Surrogate-model predictions

surrogate r2SCAN+rVV10 run on rhombohedral LaCuO₃(112̄0)/cubic Laves phase ZrW₂(110) interface finished: ideal work of separation (W_sep) = 5.68 J m-2
surrogate r2SCAN+rVV10 run on cubic LaRh₂(100)/tetragonal SmSF(001) interface (remark: this method failed a lab check: work of separation) finished: ideal work of separation (W_sep) = 1.87 J m-2
surrogate r2SCAN+rVV10 run on Fd-3m TiW(111) [bcc (111)] on Im-3m Mo(100) finished: ideal work of separation (W_sep) = 5.39 J m-2
surrogate r2SCAN+rVV10 run on rhombohedral ScAlCO(101̄1)/tetragonal SnO₂(110) interface finished: ideal work of separation (W_sep) = 2.43 J m-2
surrogate r2SCAN+rVV10 run on F-43m ScPtSb(110) on Fm-3m MgO(100) finished: ideal work of separation (W_sep) = 0.67 J m-2
surrogate r2SCAN+rVV10 run on Im-3m W(110) on P63/mmc GaSe(0001) (remark: this method failed a lab check: work of separation) finished: ideal work of separation (W_sep) = 0.95 J m-2
surrogate r2SCAN+rVV10 run on Zn(0001)/YB-ended YB₂(112̄1) (aluminium diboride structure) stack (remark: this method has passed no lab check, and failed one on pairs that react) finished: separation work = 1.81 J m-2
surrogate r2SCAN+rVV10 run on AlB2-type YSi₂(112̄0)/L21 Co₂FeGa(111) interface finished: ideal work of separation (W_sep) = 4.18 J m-2
surrogate r2SCAN+rVV10 run on R-3m PtCoO2(11-20) on Pnma NiSi(111) finished: ideal work of separation (W_sep) = 3 J m-2
surrogate r2SCAN+rVV10 run on orthorhombic Cu₂SnTe₃(010)/tetragonal Cu₂CdSiTe₄(103) interface (remark: this method failed a lab check: work of separation) finished: ideal work of separation (W_sep) = 0.39 J m-2
surrogate r2SCAN+rVV10 run on Ga(010)/C-ended WC(0001) (tungsten carbide structure) stack (remark: this method has passed no lab check, and failed one on pairs that react) finished: separation work = 3.62 J m-2
surrogate r2SCAN+rVV10 run on Pm-3m TiRe(110) on F-43m InAs(100) (remark: this method failed a lab check: work of separation) finished: ideal work of separation (W_sep) = 3.17 J m-2